crystal	space group	system	method	result
orthorhombic MgBeGe2O6	Pmmn	temperature: 300	ML-r2SCAN	lattice contribution to the thermal conductivity at room temperature (directional average, single isotope per element, r2SCAN + BTE) 10.9 W/(m K)
tetragonal In2RhIr3As4	P-4m2	-	ML-r2SCAN	shear modulus G 47.1 GPa
ZrTe2/1L-GaSe junction	-	-	ML-r²SCAN+rVV10	unrelaxed W_sep 0.24 J/m^2
(11-20) rhombohedral Al2(CN2)3 surface	R-3c	from the bulk band edges	ML-HSE06	ionization energy 8.38 eV